Surrogate-model predictions for materials that may not exist:

According to ML-r2SCAN with HSE06's shift, glassy Hf₁₉.₂Y₉.₄Si₇.₆O₅₆.₂N₇.₇ (remark: a learned potential made the glass; this method failed a lab check) has an estimated Tauc gap of 4.54 eV.

According to an ML model of a dielectric-dependent hybrid+SOC, the LaLuO₃/BaTiO₃ heterojunction grown on KTaO₃(001) (remark: this method failed a lab check) has a CBO (BaTiO₃ relative to LaLuO₃) of -3.57 eV.

At the ML-r²SCAN level, a dilute Ag dopant in Ru (space group P6₃/mmc) shows an impurity solution energy relative to its pure element of 2.03 eV.

At the ML-r2SCAN+U and HSE06 level, GaCu₃O₆ (space group Ibca) shows a clamped-ion dielectric permittivity ε(∞) of 8.2.